The following values are all machine-learning estimates of the named functional's results, rather than calculations or measurements. Some random noise has been added.

For the total binding energy (fully separated minus clustered, neutral charge states throughout) for a dopant-vacancy complex of composition In2BiV in silicon, the surrogate HSE06 value is 5.43 eV.
For an interface holding an amount of Cr equivalent to 1/4 ML between Cr(110) and N-ended tungsten carbide-type TaN(0001) (remark: not checked against measurements), we find the surrogate r2SCAN work of adhesion (energy per area to part the interface into relaxed surfaces, leaving the impurity where the energy is lower) to be 3.4 J/m².
Note that the surrogate r2SCAN relaxed adhesion energy (work per area to split the interface, minimized over which surface keeps the impurity) for a film of Cr(110) on MgO(110) (rock salt structure) with F at 0.50 monolayer coverage at the interface (remark: not checked against measurements) is about 1.3 J/m2.
For Mg on a host lattice site at an interface site in the Zr2Si (relaxed from COD 2310931)/SiGe(110) stack (remark: an idealized interface), surrogate r2SCAN gives the bulk-to-interface segregation energy as -2.3 eV.
System: one Ga atom in place of a host Ti atom paired with a vacancy on the Ti sublattice at nearest-neighbour distance in rutile TiO2; functional: surrogate HSE06; neutral complex binding energy: about -0.9 eV.
In surrogate r2SCAN, the work of separation (relaxed, with the impurity staying on whichever surface gives the lower energy) associated with a layer of In(101) on a substrate of MgF2(110) (rutile structure) with Si at a dose of 1.0e15 cm^-2 sandwiched between them (remark: not checked against measurements) is 0.2 J/m².
Turning to H at an interstitial site at the Cu/Si(110) interface (remark: an idealized interface), the surrogate r2SCAN segregation energy per dopant atom amounts to about -1.1 eV.
Note that the surrogate HSE06 stepwise interstitial binding energy for the B interstitial held at a vacancy with four Se on neighbouring lattice sites in Ge (remark: all defects neutral) is 1.5 eV.
